Predictions of a model fitted to DFT for real and hypothetical materials.

[ML-r2SCAN+rVV10] GeI2 in bilayer form (remark: this method failed a lab check): W_sep = 0.20 J m⁻²
[ML-r2SCAN+rVV10] AlNH3F3 in bilayer form (remark: this method failed a lab check): W_sep = 0.58 J m⁻²
[ML-r2SCAN+rVV10] SrI2(H2O)2 in bilayer form (remark: this method failed a lab check): W_sep = 0.41 J m⁻²
[ML-r2SCAN+rVV10] VGa4O4Br(H2O)2 in bilayer form (remark: this method failed a lab check): W_sep = 0.39 J m⁻²
[ML-r2SCAN+rVV10] bilayer Fe2PtSe4 (remark: this method failed a lab check): W_sep = 0.42 J m⁻²
[ML-r2SCAN+rVV10] NbOsSe4 in bilayer form (remark: this method failed a lab check): W_sep = 0.37 J m⁻²
[ML-r2SCAN+rVV10] MoMnTeO6 in bilayer form (remark: this method failed a lab check): W_sep = 0.54 J m⁻²
[ML-r2SCAN+rVV10] TaS2Cl2 in bilayer form (remark: this method failed a lab check): W_sep = 0.23 J m⁻²